At the ML-r2SCAN meta-GGA level, the (041) surface of Y4InSbC2 in C222 shows an E_surf of 1.04 J/m². At the ML-r2SCAN meta-GGA level, Th2ZrB4Ru2Rh(130) in I-4 shows a work function of 3.53 eV. At the ML-r2SCAN meta-GGA level, PdWHf2 in I-4m2 shows an estimated bandgap of 0.00 eV. According to ML-r²SCAN, quasi-harmonic to first order, AlNiNd3S7 in P63 has a mean linear thermal expansion coefficient at room temperature from r2SCAN of 10.9 10⁻⁶/K. According to ML-r²SCAN+rVV10, Pmc21 AlGaN2(100) [wurtzite (11-20)] on Cmcm DyCl3(010) (remark: this method failed a lab check) has a work of separation per unit area of 0.27 J/m². At the ML-r2SCAN meta-GGA level, Ru and Si on each other's sites in RuHfSi2 in P4/m (charge: 0) shows a defect formation energy E_form of a closely spaced antisite pair of 2.21 eV. At the ML-r²SCAN+rVV10 level, HfScO2 in P4/mmm shows an estimated bandgap of 0.00 eV. According to ML-r²SCAN+rVV10 with HSE06 band edges, the LaPt2 (110)/SiO2 (101) (P41212) interface (remark: this method failed a lab check) has a Schottky barrier height for electrons of 2.57 eV. According to ML-r²SCAN+rVV10, ZrY6N6F2 in R-3m has a formation energy from the elements of -2.42 eV atom⁻¹. At the ML-r2SCAN meta-GGA level, IrRu7 in P-6m2 shows an intrinsic resistivity at 300 K of 8.2 μΩ·cm. At the ML-r2SCAN meta-GGA level, ZnGa2Se4 in I-4 shows an effective hole mass of 0.74 m₀. According to ML-r2SCAN meta-GGA, Zn3Ba3AsN2 in I4mm has an average linear thermal expansivity at room temperature of 15.6 10⁻⁶/K. At the ML-r²SCAN+rVV10 level, NbAgRb2Te4(113) in Fddd shows an ionization potential (IP) of 4.53 eV. According to ML-r²SCAN+rVV10, Cd2NI in R-3m has an effective hole mass of 0.88 m₀. At the ML-r2SCAN meta-GGA level, CoPtCuGa in F-43m shows a formation energy from the elements of -0.28 eV atom⁻¹. According to ML-HSE06 hybrid DFT, the (10-14) surface of K2BaO2 in R-3m (from the bulk band edges) has an ionization potential (IP) of 3.10 eV. According to ML-r²SCAN+rVV10, RuS2 (100) covered by WB2 (0001) (remark: this method failed a lab check) has a work of separation per unit area of 3.46 J/m². According to ML-r²SCAN with hybrid band edges, an a-Ta0.6Tb0.4O2.1 gate dielectric on 4H-SiC (remark: a learned potential made the glass; this method failed a lab check; 4f levels left out) has an electron barrier from 4H-SiC into Ta0.6Tb0.4O2.1 of 0.31 eV. According to ML-r²SCAN+rVV10 with HSE06 band edges, the point defect S_Mo in MoSeS in P-3m1 (remark: further charges may be stable) has an acceptor ionization energy (0/1−) of 0.68 eV. At the ML-r²SCAN with HSE06's shift level, non-crystalline Sn39Ag4Se57 (remark: a learned potential made the glass; this method failed a lab check) shows an estimated optical band gap (Tauc) of 0.99 eV. According to ML-r²SCAN+rVV10, non-crystalline Zr27Si6P13Se54 (remark: a learned potential made the glass) has a mass density ρ_m of 4.66 g/cm^3. According to ML-r2SCAN meta-GGA, martensitic SnNbCo2(100) has a work function of 4.48 eV. According to ML-r2SCAN meta-GGA, LuIr2P2 in P3221 (at 300 K) has an isotope-pure lattice thermal conductivity (LTC) of 3.9 W/mK. According to ML-r²SCAN+rVV10, non-crystalline 79SiO2·21BaO (remark: a learned potential made the glass) has an elastic modulus of 56 GPa.